# Machine-learning estimates for known or invented materials

With ML-HSE06 + SOC, we obtain for the In0.25Ga0.75As0.375P0.625/In0.125Al0.5625Ga0.3125P interface, pseudomorphic on AlAs0.5P0.5(001) (remark: this method failed a lab check) a valence band discontinuity ΔE_v (positive if higher in In0.25Ga0.75As0.375P0.625) of 0.56 eV.

With ML-HSE06 + SOC, we obtain for the GaAs1−xSbx (x = 0.8125)/Si interface, pseudomorphic on InP(001) (remark: this method failed a lab check) a valence band discontinuity ΔE_v (positive if higher in GaAs0.1875Sb0.8125) of 0.59 eV.

With ML-HSE06 + SOC, we obtain for GaAs0.75Sb0.25/Al0.8125Ga0.1875As0.25P0.75 on GaAs0.3125P0.6875(001) (remark: this method failed a lab check) a valence band discontinuity ΔE_v (positive if higher in GaAs0.75Sb0.25) of 1.39 eV.

With ML-HSE06 + SOC, we obtain for the GaSb/Cd0.4375Mg0.5625S0.375Se0.625 interface, pseudomorphic on GaSb(001) (remark: this method failed a lab check) a valence band discontinuity ΔE_v (positive if higher in GaSb) of 1.99 eV.

With ML-HSE06 + SOC, we obtain for the In0.1875Al0.125Ga0.6875As/InP interface, pseudomorphic on GaAs(001) (remark: this method failed a lab check) a valence band discontinuity ΔE_v (positive if higher in In0.1875Al0.125Ga0.6875As) of 0.30 eV.

With ML-HSE06 + SOC, we obtain for the AlN/CdxZn1−xO (x = 0.125) interface, pseudomorphic on GaN(10−10) (remark: this method failed a lab check) a valence band discontinuity ΔE_v (positive if higher in AlN) of -0.67 eV.

Calculations on the GaAs1−xPx (x = 0.75)/In0.1875Ga0.8125As0.625P0.375 interface, pseudomorphic on GaAs(001) with ML-HSE06 + SOC (remark: this method failed a lab check) yield a valence band discontinuity ΔE_v (positive if higher in GaAs0.25P0.75) of -0.07 eV.

With ML-HSE06 + SOC, we obtain for the AlN/InxAl1−xN (x = 0.1875) interface, pseudomorphic on AlN(10−10) (remark: this method failed a lab check) a valence band discontinuity ΔE_v (positive if higher in AlN) of -0.54 eV.

With ML-HSE06 + SOC, we obtain for the Ge1−xSnx (x = 0.03125)/AlxGa1−xAs (x = 0.625) interface, pseudomorphic on In0.125Ga0.875P(001) (remark: this method failed a lab check) a valence band discontinuity ΔE_v (positive if higher in Ge0.96875Sn0.03125) of 1.10 eV.

Calculations on Ge/In0.8125Al0.1875As0.75P0.25 on Si0.03Ge0.97(001) with ML-HSE06 + SOC (remark: this method failed a lab check) yield a valence band discontinuity ΔE_v (positive if higher in Ge) of 0.49 eV.

With ML-HSE06 + SOC, we obtain for the Al0.375Ga0.625P0.8125Sb0.1875/In0.4375Al0.3125Ga0.25P interface, pseudomorphic on GaAs(001) (remark: this method failed a lab check) a valence band discontinuity ΔE_v (positive if higher in Al0.375Ga0.625P0.8125Sb0.1875) of 0.47 eV.

Calculations on the InAs/InxGa1−xSb (x = 0.625) interface, pseudomorphic on In0.875Al0.125As(001) with ML-HSE06 + SOC (remark: this method failed a lab check) yield a valence band discontinuity ΔE_v (positive if higher in InAs) of -0.87 eV.

Calculations on the ZnS1−xSex (x = 0.5625)/AlxGa1−xAs (x = 0.25) interface, pseudomorphic on Ge(001) with ML-HSE06 + SOC (remark: this method failed a lab check) yield a valence band discontinuity ΔE_v (positive if higher in ZnS0.4375Se0.5625) of -0.94 eV.

With ML-HSE06 + SOC, we obtain for the In0.5Al0.1875Ga0.3125As/InAs interface, pseudomorphic on AlAs0.375Sb0.625(001) (remark: this method failed a lab check) a valence band discontinuity ΔE_v (positive if higher in In0.5Al0.1875Ga0.3125As) of -0.10 eV.

With ML-HSE06 + SOC, we obtain for AlAs0.75P0.25/In0.375Ga0.625As0.3125P0.6875 on In0.5Al0.5As(001) (remark: this method failed a lab check) a valence band discontinuity ΔE_v (positive if higher in AlAs0.75P0.25) of -0.32 eV.

With ML-HSE06 + SOC, we obtain for the InxGa1−xP (x = 0.125)/AlxGa1−xP (x = 0.25) interface, pseudomorphic on AlAs0.75Sb0.25(001) (remark: this method failed a lab check) a valence band discontinuity ΔE_v (positive if higher in In0.125Ga0.875P) of 0.09 eV.